Surrogate-model predictions

NiB(010) [Cmcm] on a ZnCr2O4(100) [Fd-3m] substrate by ML-estimated r²SCAN+rVV10 (remark: this method failed a lab check: work of separation) => work of separation 1.46 J/m²
CuAu3(100) [Pm-3m] on a LaBi(100) [Fm-3m] substrate by ML-estimated r²SCAN+rVV10 => work of separation 1.82 J/m²
PtSb(10-11) [P6_3/mmc] on a MgS(100) [Fm-3m] substrate by ML-estimated r²SCAN+rVV10 (remark: this method failed a lab check: work of separation) => work of separation 0.77 J/m²
GeAsSe(001) [Pnna] on a MgCN2(01-12) [R-3m] substrate by ML-estimated r²SCAN+rVV10 => work of separation 0.27 J/m²
P63/mmc Ru(10-10) on Pnma YF3(010) by ML-estimated r²SCAN+rVV10 (remark: this method failed a lab check: work of separation) => work of separation 0.62 J/m²
MgSiN2(100) [Pna2_1] on a Cu3PSe4(110) [Pmn2_1] substrate by ML-estimated r²SCAN+rVV10 => work of separation 0.87 J/m²
W(100) [Im-3m] on a BiSe2(100) [C2/m] substrate by ML-estimated r²SCAN+rVV10 (remark: this method failed a lab check: work of separation) => work of separation 3.39 J/m²
BaSe3(101) [P-42_1m] on a ZnTe(111)B [F-43m] substrate by ML-estimated r²SCAN+rVV10 => work of separation 0.43 J/m²